Surrogate-model predictions for real and hypothetical materials (not first-principles results):

Crystal	Space group	Functional	Predicted electronic band gap [eV]
LiHf2N3	Immm	ML-hybrid DFT (HSE06)	1.55